Within ML-r2SCAN+rVV10 with HSE06 band edges, SrCaGe (001) (Pnma) on RbLaSe<sub>2</sub> (0001) (R-3m) is found to have a VBO (SrCaGe − RbLaSe<sub>2</sub>) of 2.36 eV.
MoSe<sub>2</sub> (0001) (P6<sub>3</sub>/mmc) on Na<sub>2</sub>Te (110) (Fm-3m) was studied in ML-r2SCAN+rVV10 with HSE06 band edges, where its VBO (MoSe<sub>2</sub> − Na<sub>2</sub>Te) equals -0.02 eV.